Crystal, Symmetry, System, Method, Result
Zr₂SiN₄, Pbam, (201) surface plane, "ML-BEEF-vdW, on RPBE's structures", E_ads(H) from BEEF-vdW -0.66 eV
Sr₃Ag₈Zn₃ intermetallic, C2/m, (100) surface plane, ML-DFT-r2SCAN, r²SCAN adsorption energy of CO -0.71 eV
BaCa2MgPd, P4/mmm, (201) surface, an ML model of the study of adsorption in HSE06+D4 (starting from r²SCAN+rVV10's structures), HSE06-D4 Ead of H -0.69 eV
BiP (bismuth phosphide), Fm3̄m, (100) surface plane, ML-RPBE, E_ads(N) from RPBE 1.36 eV
Ta₈MnC₄S₈, R3̄m, (0001) surface plane, an ML model of the study of adsorption in HSE06 (starting from r²SCAN's structures), H adsorption energy (HSE06) 0.17 eV
Y₂ZnGa₂ intermetallic, C2/m, (401) surface plane, ML-RPBE, E_ads(H) from RPBE -0.49 eV
La₆MgSnTe₄S₄, P3, (011̄2) surface plane, ML-RPBE, E_ads(C) from RPBE 3.48 eV
SbAsS₄, P1̄, (001) surface plane, ML-DFT-r2SCAN, carbon adsorption energy calculated with the r²SCAN functional 4.54 eV